# Properties predicted by machine learning for possibly hypothetical materials

With ML-DFT (r2SCAN), we obtain for a neutral Pt vacancy in PtMn8 [C2/m] (Pt-rich) a defect formation energy of 2.9 eV.
Calculations on a neutral Te monovacancy in sodium zinc indium telluride (NaZn2InTe4) [I-42m] (Te-rich) with ML-r²SCAN+rVV10 yield a defect formation energy of 2.3 eV.
With ML-r²SCAN+rVV10, we obtain for a neutral Sr monovacancy in strontium hafnium tin sulfide (SrHfSnS5) [Cmc21] (Sr-rich) a defect formation energy of 7.0 eV.
Calculations on a neutral O vacancy in Ba4W3SeO16 [P-4] (O-rich) with ML-DFT (r2SCAN) yield a defect formation energy of 1.3 eV.
Calculations on a neutral N monovacancy in scandium titanium nitride (Sc2Ti2N3) [R-3m] (N-rich) with ML-DFT (r2SCAN) yield a defect formation energy of 4.4 eV.
Calculations on a neutral Fe monovacancy in iron nickel boride (FeNiB2) [I41md] (Fe-rich) with ML-DFT (r2SCAN) yield a defect formation energy of 1.6 eV.
With ML-DFT (r2SCAN), we obtain for a neutral N monovacancy in magnesium chromium nitride (Mg3CrN4) [Pmn21] (N-rich) a defect formation energy of 2.8 eV.
With ML-DFT (r2SCAN), we obtain for a neutral Ir monovacancy in Sm6Co2AgIrPt2 [Fmmm] (Ir-rich) a defect formation energy of 1.9 eV.
With ML-DFT (r2SCAN), we obtain for a neutral Pt vacancy in YMgPt2Ga2 [P-3m1] (Pt-rich) a defect formation energy of 2.4 eV.
With ML-DFT (r2SCAN), we obtain for a neutral N monovacancy in aluminum niobium nitride (Al35NbN36) [P3m1] (N-rich) a defect formation energy of 4.3 eV.
With ML-DFT (r2SCAN), we obtain for a neutral Hg vacancy in Ni2HgGeS4 [I-42m] (Hg-rich) a defect formation energy of 0.6 eV.
With ML-DFT (r2SCAN), we obtain for a neutral O monovacancy in Ba3Sr3Ca4Cu2W3O21 [P-1] (O-rich) a defect formation energy of 3.2 eV.